## CaAu₅/BeTe(110) Schottky junction
ML-r2SCAN with HSE06 band edges results
remark: this method failed a lab check
n-type Schottky barrier height: 1.7 eV

## ScCu₂Ga/GaN(101̄0) Schottky junction
ML-r2SCAN with HSE06 band edges results
remark: this method failed a lab check
n-type Schottky barrier height: 0.8 eV

## NbC/Ge(001) Schottky junction
ML-r2SCAN with HSE06 band edges results
remark: this method failed a lab check
n-type Schottky barrier height: 0.6 eV

## Mo₂N/4H-SiC(0001̄) Schottky junction
ML-r2SCAN with HSE06 band edges results
remark: this method failed a lab check
n-type Schottky barrier height: 1.5 eV

## CoAs/Si(110) Schottky junction, with interfacial As
ML-r2SCAN with HSE06 band edges results
remark: this method failed a lab check
n-type Schottky barrier height: 0.3 eV

## PdSn₃/c-BN(001) Schottky junction
ML-r2SCAN with HSE06 band edges results
remark: this method failed a lab check
n-type Schottky barrier height: 3.3 eV

## WRh₃/Si(111) Schottky junction
ML-r2SCAN with HSE06 band edges results
remark: this method failed a lab check
n-type Schottky barrier height: 0.6 eV

## NiGe/AlN(0001) Schottky junction
ML-r2SCAN with HSE06 band edges results
remark: this method failed a lab check
n-type Schottky barrier height: 2.6 eV

## GdSi2 on 6H-SiC(000-1)
ML-r2SCAN with HSE06 band edges results
remark: this method failed a lab check; 4f levels left out
n-type Schottky barrier height: 2.3 eV

## Pd₂B/Ge(110) Schottky junction
ML-r2SCAN with HSE06 band edges results
remark: this method failed a lab check
n-type Schottky barrier height: 0.6 eV

## CoSn₂/AlN(101̄0) Schottky junction
ML-r2SCAN with HSE06 band edges results
remark: this method failed a lab check
n-type Schottky barrier height: 2.8 eV

## ScPt on ZnO(0001)
ML-r2SCAN with HSE06 band edges results
remark: this method failed a lab check
n-type Schottky barrier height: -0.6 eV